These calculated values have been blurred a little, so none is exact

- polar orthorhombic HfO2 [Pca21, No. 29], Ta_Hf–Y_Hf complex: approximate DFT-HSE06 (remark: some electrons of Ta_Hf–Y_Hf(-5) may be the host's own; Ta_Hf–Y_Hf(-5) may not be converged; some electrons of Ta_Hf–Y_Hf(-6) may be the host's own; Ta_Hf–Y_Hf(-6) may not be converged) E(−5/−6) - E_VBM 5.17 eV
- monoclinic ordered Hf0.5Zr0.5O2 [Pc, No. 7], H_i–H_i complex, ordered alloy structure: approximate DFT-HSE06 E_bind for (H_i-H_i)⁺² from H_i⁺¹ + H_i⁺¹ (positive if bound) 0.03 eV